Predictions of a model fitted to DFT for real and hypothetical materials (not simulated directly):

## magnesium gallium hafnium oxide Mg2Ga2HfO7 (P-421m, No. 113), (1 0 0) slab
ML-r²SCAN results
surface energy σ: 1.27 J/m2

## PdPb15Ge4O40(0 1 0) surface (P-1, No. 2)
ML-r²SCAN results
surface energy σ: 0.85 J/m2

## barium cadmium oxide BaCd2O3 (Pmmn, No. 59), (0 0 1) slab
ML-r²SCAN results
surface energy σ: 0.71 J/m2

## MgTi2O2(PO4)2(1 0 0) surface (Fdd2, No. 43)
ML-r²SCAN results
surface energy σ: 0.93 J/m2

## Nb3Zn4 intermetallic (P1, No. 1), (1 -1 0) slab
ML-r²SCAN results
surface energy σ: 1.98 J/m2

## ScNb2CN2(0001) surface (P-3m1, No. 164)
ML-r²SCAN results
surface energy σ: 3.14 J/m2

## BaInO3 (Pm-3m), (100) surface
ML-r²SCAN results
surface energy σ: 0.78 J/m2

## Ta4Ti3Fe intermetallic (Pmmm, No. 47), (0 1 0) slab
ML-r²SCAN results
surface energy σ: 2.31 J/m2

## YbIrSc6 intermetallic (Pmma, No. 51), (0 0 1) slab
ML-r²SCAN results
surface energy σ: 1.12 J/m2

## ScTiNbAl intermetallic (Fm-3m, No. 225), (1 1 1) slab
ML-r²SCAN results
surface energy σ: 1.81 J/m2

## CsSn2O3(OH)3 (Cm), (010) surface
ML-r2SCAN+rVV10 results
surface energy σ: 1.08 J/m2

## calcium copper fluoride CaCu2F6 (C2/m, No. 12), (1 1 0) slab
ML-r²SCAN results
surface energy σ: 0.46 J/m2